- Tl2U3O8(IO3)4 (space group P-1): ML-DFT-HSE06 electronic part of the relative permittivity (εel) 3.70
- ML GeS on a 1T-TaSe₂ electrode: ML-r²SCAN+rVV10 with HSE06 band edges (remark: this method failed a lab check) n-type Schottky barrier 1.81 eV
- a-Mg–Ga–Se–S (35 at.% Mg, 11 at.% Ga, 47 at.% Se and 7 at.% S): ML-DFT-r2SCAN (remark: a learned potential made the glass) static dielectric constant 10.9
- Sc₃RhGaZn₂Ge₂ (space group C2): ML-DFT-r2SCAN bulk elastic modulus 107 GPa
- BiScO₃(010) with a BaSnO₃(110) overlayer: ML-r²SCAN+rVV10 with HSE06 band edges VBO (BaSnO₃ relative to BiScO₃) -0.63 eV
- Sc₄MnNi (space group F-43m): ML-DFT-r2SCAN shear modulus 25.5 GPa
- Pb(111) on Al-ended LiAlO2(101) (γ-LiAlO2 structure): ML-r²SCAN+rVV10 (remark: this method failed a lab check) W_sep 0.65 J/m2
- HfO₂–Be₃Bi interface: ML-DFT-r2SCAN (remark: a learned potential made the glass; this method failed a lab check) WF_eff 3.50 eV
- SnGe7P16 (space group Pm), neutral Sn vacancy, Sn-rich: ML-r²SCAN+rVV10 defect formation enthalpy ΔHf 1.76 eV
- MoMgSi (space group Pnma): ML-DFT-r2SCAN E_form -0.19 eV per atom
- Zn₂In₂S₅ (space group P2₁): ML-r²SCANh total (electronic + ionic) dielectric constant 8.9
- NiPt₆Zn₅ (space group Immm): ML-DFT-r2SCAN bulk elastic modulus 203 GPa